Estimates, from a fitted model

Columns: ML-estimated band gap [eV]; ML-estimated Young's modulus [GPa]
La₁.₉₈Nd₀.₀₂MgIrO₆: 0.79, 167
P₀.₉Mg₀.₁ (R3̄m, no. 166): 1.4, 79
K3Ta3(NdO6)2: 4.2, 144
Ba8Ho15P25: 1.0, 103
BiCdFO₂ (I4/mmm, no. 139): 3.1, 78
ZrYSmS₅: 1.5, 105
Ho₀.₂Y₁.₈S₂Te: 2.1, 68
W₆In₃Ti₂Rb₃O₂₂: 2.2, 113
YSrSiH: 0.78, 91
Mn₂SiSe₃.₇₅S₀.₂₅: 2.2, 54
HgYCsS₃: 3.2, 46.5
ZnCsAsS₃: 2.7, 28.4
Ga₄GeSe₇: 2.5, 52
ReLaCs₂Cl₉: 2.3, 18.3
Ga₄GePb₄Se₀.₆O₁₁.₄: 3.2, 80
KEuSi0.02Ge0.98S4: 1.7, 34.2
SrRb₂SiS₄: 4.0, 30.1
InCuSF: 1.8, 69
AsRhS: 1.3, 231
CsSn₀.₁₁Ge₀.₈₉Br₃: 2.4, 19.9
CuIn₀.₉₃Ga₀.₀₇Se₂: 1.0, 60
RuTiY₂O₇: 0.9, 212
BaTb₂Te₃.₉₇S₀.₀₃: 1.4, 53
Y₂.₅₅Tb₀.₄₅OsO₇ (C222₁, no. 20): 1.3, 197